Cr2Sb2O11 (space group R32), (01-12) surface by ML-r2SCAN meta-GGA => ionization potential 8.7 eV
Mg2HgO3 (space group P-3m1, no. 164), (10-12)-oriented surface by ML-r2SCAN+rVV10 => ionization potential 5.3 eV
Zn3In4Se9 (space group C2, no. 5), (1 0 -3)-oriented surface by ML-r2SCAN+rVV10 => ionization potential 5.9 eV
WMn2O6 (space group P-1, no. 2), (-1 2 1)-oriented surface by ML-r2SCAN meta-GGA => ionization potential 6.6 eV
ordered GaSb0.5As1.5 (space group Cmc21, no. 36), (1 1 0)-oriented surface by ML-r2SCAN+rVV10 => ionization potential 5.0 eV
AgVMoS4 (space group Pmma), (100) surface by ML-r2SCAN+rVV10 => ionization potential 4.5 eV
Cs2InAsSe (space group P-1, no. 2), (1 0 0)-oriented surface by ML-r2SCAN+rVV10 => ionization potential 2.9 eV
CaVO3F (space group Pnma, no. 62), (1 0 0)-oriented surface by ML-r2SCAN+rVV10 => ionization potential 7.2 eV
Li2Sn3I8 (space group C2/m, no. 12), (1 0 0)-oriented surface by ML-r2SCAN meta-GGA => ionization potential 6.0 eV
Rb2CrO4 (space group Fd-3m), (110) surface by ML-r2SCAN meta-GGA => ionization potential 5.8 eV
Ge6N16 (space group P63/m, no. 176), (10-11)-oriented surface by ML-r2SCAN meta-GGA => ionization potential 5.6 eV
CdFeON (space group Pca21), (010) surface by ML-r2SCAN meta-GGA => ionization potential 4.7 eV
Ti2ON2 (space group Cmc21), (110) surface by ML-r2SCAN+rVV10 => ionization potential 6.2 eV
pyrochlore Tl2Ge2O7, (1 1 0)-oriented surface by ML-r2SCAN meta-GGA => ionization potential 6.7 eV
Na4Hf10Mg2Zr3N20 (space group C2/m, no. 12), (0 0 1)-oriented surface by ML-r2SCAN meta-GGA => ionization potential 1.8 eV
ZnCdSiAg4SnS8 (space group I-4), (211) surface by ML-r2SCAN+rVV10 => ionization potential 5.8 eV